Approximate values from a learned model for materials that may not exist.

[ML-r2SCAN+rVV10] cubic NaCl(100)/CsCl-type TlCl(110) junction, coincidence cell 3 (remark: this method failed a lab check): work of separation = 0.29 J/m²
[ML-r2SCAN+rVV10] hexagonal Ti5Si3(10-10)/cubic Sc2O3(110) junction (remark: this method failed a lab check): work of separation = 2.24 J/m²
[ML-r2SCAN+rVV10] cubic Nb3Al2C(110)/YCo2(111) (Fd-3m) junction (remark: this method failed a lab check): work of separation = 3.62 J/m²
[ML-r2SCAN+rVV10] orthorhombic Zn2SnO4(010) [spinel (110)]/hexagonal Ti2InN(0001) junction (remark: this method failed a lab check): work of separation = 4.89 J/m²
[ML-r2SCAN+rVV10] I4/m Ti4O5(100) on P6/mmm YSi2(10-10) (remark: this method failed a lab check): work of separation = 2.44 J/m²
[ML-r2SCAN+rVV10] Pbcn Mo2C(101) on R-3m KDyS2(0001) (remark: this method failed a lab check): work of separation = 0.66 J/m²
[ML-r2SCAN+rVV10] hexagonal Cr2AlC(0001)/hexagonal MoSe2(0001) junction (remark: this method failed a lab check): work of separation = 1.75 J/m²
[ML-r2SCAN+rVV10] fcc Cu(100)/cubic BeS(110) junction (remark: this method failed a lab check): work of separation = 0.94 J/m²
[ML-r2SCAN+rVV10] Fm-3m Al(111) on Fm-3m PbS(110) (remark: this method failed a lab check): work of separation = 0.78 J/m²
[ML-r2SCAN+rVV10] tetragonal InGaP2(112) [zincblende (110)]/tetragonal CuGaS2(101) junction (remark: this method failed a lab check): work of separation = 0.89 J/m²
[ML-r2SCAN+rVV10] rhombohedral Al2O3(0001)/orthorhombic LaRh(010) junction (remark: this method failed a lab check): work of separation = 2.10 J/m²
[ML-r2SCAN+rVV10] orthorhombic Sr2Si(100)/orthorhombic CaB2O4(101) junction (remark: this method failed a lab check): work of separation = 0.67 J/m²
[ML-r2SCAN+rVV10] monoclinic MoO2(010)/tetragonal Cr5B3(112) junction (remark: this method failed a lab check): work of separation = 3.56 J/m²
[ML-r2SCAN+rVV10] hexagonal VP(10-10)/trigonal CaMg2Bi2(0001) junction (remark: this method failed a lab check): work of separation = 0.86 J/m²
[ML-r2SCAN+rVV10] TiO2(100) (P42/mnm)/orthorhombic Bi2GeO5(110) junction, coincidence cell 2 (remark: this method failed a lab check): work of separation = 0.65 J/m²
[ML-r2SCAN+rVV10] rutile RuO2(110)/orthorhombic Pb3O4(100) junction (remark: this method failed a lab check): work of separation = 1.11 J/m²
[ML-r2SCAN+rVV10] I4/mcm Cr5B3(112) on R3c BiAlO3(11-20) (remark: this method failed a lab check): work of separation = 3.39 J/m²
[ML-r2SCAN+rVV10] fcc Al(111)/rhombohedral MgAl2Se4(0001) junction (remark: this method failed a lab check): work of separation = 0.29 J/m²
[ML-r2SCAN+rVV10] L12 HfIr3(100)/cubic Mg3NF3(100) junction (remark: this method failed a lab check): work of separation = 1.83 J/m²
[ML-r2SCAN+rVV10] cubic RbAu(110)/orthorhombic RuSb2(110) junction (remark: this method failed a lab check): work of separation = 0.83 J/m²
[ML-r2SCAN+rVV10] C2/c BiO2(100) on Pmna PdP2O6(210) (remark: this method failed a lab check): work of separation = 0.69 J/m²
[ML-r2SCAN+rVV10] I-4 Ti3Ge(100) on F-43m GaAs(110) (remark: this method failed a lab check): work of separation = 2.30 J/m²
[ML-r2SCAN+rVV10] spinel Mg2GeO4(110)/rock-salt TbN(100) junction (remark: this method failed a lab check): work of separation = 1.70 J/m²
[ML-r2SCAN+rVV10] Im-3m Na(110) on I-42d AgInS2(110) (remark: this method failed a lab check): work of separation = 1.20 J/m²